ML-HSE06 gives SnIn₄Te₇ (Pmn2₁) a predicted bandgap of 1.62 eV.